Wherever a method is named below, the value is a machine-learned estimate of what it would give, not a calculation or measurement. Some random noise has been added.

The surrogate HSE number for the binding energy for neutral defects (energy released on pairing) of F on Si's site next to Pt on Si's site in diamond cubic Si (Fd-3m) is about 2.5 eV.
The surrogate HSE binding energy (positive if they attract) (between neutral defects) for a defect pair of a substitutional Bi dopant and a substitutional Bi dopant in Ge is 0.17 eV.
Surrogate HSE | an extra lithium atom between lattice sites trapped by the SbV complex in diamond-cubic Ge (remark: all defects neutral) | stepwise interstitial binding energy | 1.51 eV
Next is a N atom occupying a Ge lattice site paired with a Zr atom occupying a Ge lattice site in zinc-blende Si0.5Ge0.5 (an ordered alloy), where surrogate HSE puts the Eb (energy released on pairing) for neutral pair from neutral constituents at about 2.0 eV.
For substitutional La adjacent to a Hf interstitial defect in diamond cubic Si (Fd-3m), the Eb (neutral defects, positive if bound) expected from surrogate HSE is 2.61 eV.
What does surrogate HSE give for the E_bind (isolated defects minus complex) for neutral defects of substitutional La paired with substitutional Pd in diamond cubic silicon? 2.3 eV.
System: Ba on Si's site next to Co on Si's site in diamond cubic Si (Fd-3m); functional: surrogate HSE; pair binding energy (neutral pair from neutral constituents, isolated defects minus complex): about 1.6 eV.
When diamond cubic Si (Fd-3m) containing an extra niobium atom between lattice sites attached to a dopant-vacancy complex of composition Ge4V is treated with surrogate HSE, the interstitial binding energy (relative to the existing neutral cluster and a distant neutral interstitial, positive if bound) is about 2.5 eV.
